Calculated results with some random noise added

When the In monovacancy next to the Ga_In substitutional defect in bixbyite In2O3 is calculated with approximate HSE06 (remark: Ga_In–v_In(+2) can rearrange into a lower defect; the host may rearrange around Ga_In–v_In(+2); the host may rearrange around Ga_In–v_In(+1)), the ε(+2/+1) above the valence band maximum is 0.9 eV.
When As on Si's site next to P on Si's site in diamond cubic Si is calculated with approximate HSE06, the position of the +1/0 level above the VBM is 0.92 eV.
We ran approximate HSE06 on a H atom at an interstitial site in polar orthorhombic HfO2 and found that its ε(+1/-1) referenced to the valence band edge is 3.8 eV.
We ran approximate HSE06 on a single Si atom replacing Zr next to one Ca atom in place of a host Zr atom in monoclinic ZrO2 (remark: some electrons of Ca_Zr–Si_Zr(-3) may be the host's own) and found that its ε(-2/-3) referenced to the valence band edge is 4.58 eV.
When Ta occupying one W site directly beside N on the Se sublattice in 2H-WSe2 is calculated with approximate HSE06, the transition level above valence band (-1/-2) is 0.81 eV.
We ran approximate HSE06 on a missing Si atom beside a F_O substitution in Si2N2O in Cmc21 (remark: the host may rearrange around F_O–v_Si(+1); the host may rearrange around F_O–v_Si(0)) and found that its transition level above valence band (+1/0) is 2.52 eV.
We ran approximate HSE06 on Cl occupying one O site directly beside substitutional C on the Al site in α-Al2O3 in R-3c (remark: C_Al–Cl_O(-2) can rearrange into a lower defect; C_Al–Cl_O(-2) has rearranged away from the named sites; C_Al–Cl_O(-3) has rearranged away from the named sites; C_Al–Cl_O can rearrange into a lower defect) and found that its (-2/-3) level measured from the valence band maximum is 6.03 eV.
When Al on Si's site next to Al on Si's site in quartz (SiO2) in P3221 is calculated with approximate HSE06, the thermodynamic charge transition level (-1/-2) from the valence band is 3.83 eV.
We ran approximate HSE06 on N on O's site in hexagonal La2O3 (remark: the host may rearrange around N_O(+2)) and found that its location of ε(+2/0) above the valence band edge is 1.53 eV.
We ran approximate HSE06 on a nearest-neighbor pair of a hydrogen atom at an interstitial site and chlorine at a sulfur site in tungstenite (WS2) in P63/mmc and found that its energy of the +2/0 transition above the valence band top is 0.06 eV.
We ran approximate HSE06 on a vacancy on the C sublattice paired with As substituting for C at nearest-neighbour distance in cubic diamond (C) and found that its (+1/0) level measured from the valence band maximum is 0.34 eV.
When the Mo monovacancy as a nearest neighbour of the Ta_Mo substitutional defect in bulk 2H-MoS2 is calculated with approximate HSE06, the 0/-1 level, VBM-referenced is 0.34 eV.
When a nearest-neighbor pair of Y at a Hf site and W in place of one Hf atom in HfZrO4 in Pc (an ordered alloy) is calculated with approximate HSE06, the transition level above valence band (-1/-2) is 5.33 eV.
When the N_B-V_B pair in bulk hexagonal BN is calculated with approximate HSE06 (remark: N_B–v_B(+2) may not be converged), the +2/+1 level, VBM-referenced is 1.43 eV.
We ran approximate HSE06 on the N_O substitutional defect with the N_O substitutional defect as its nearest neighbour in cubic Sc2O3 in Ia-3 (remark: the host may rearrange around N_O–N_O(+4)) and found that its thermodynamic +4/+3 level above the valence band is 0.59 eV.
When B on C's site in 4H-SiC in P63mc is calculated with approximate HSE06, the ε(+1/0) − E_V is 0.07 eV.